Within ML-r2SCAN+rVV10, Si0.659C0.341:H glass (18 at.% H, ρ = 1.706 g/cm³) (remark: a learned potential made the glass) is found to have a formation energy of 0.27 eV/atom.
the Zn0.6875Cd0.3125Se/In0.875Ga0.125As0.3125P0.6875 interface, strained to GaAs (001) was studied in ML-HSE06 + spin-orbit coupling (remark: this method failed a lab check), where its electron barrier from the first layer into the second equals -0.14 eV.
Within ML-r2SCAN+rVV10 with HSE06 band edges, the orthorhombic Ru5Si3(100)/rock-salt LiI(100) interface (remark: this method failed a lab check) is found to have an electron barrier of 2.60 eV.
Ti2PtSe [P-43n] was studied in ML-DFT-r2SCAN, where its shear modulus equals 51 GPa.
Within ML-r2SCAN+rVV10, NbC(001) with a Pd(001) overlayer (remark: this method failed a lab check) is found to have a work of separation of 3.24 J/m².
Within ML-HSE06 + spin-orbit coupling, the Al0.0625Ga0.9375As/In0.25Al0.75As0.125P0.875 interface, strained to InP (001) (remark: this method failed a lab check) is found to have a hole barrier from the first layer into the second of 0.65 eV.
Within ML-DFT-r2SCAN, a (103)-oriented surface of NaZnTe2 [I-42d] is found to have a surface energy of 0.20 J/m².
the cubic CoO(100)/cubic SrF2(111) interface, lattice match 2 was studied in ML-r2SCAN+rVV10 with HSE06 band edges, where its valence offset (film less substrate) equals 4.80 eV.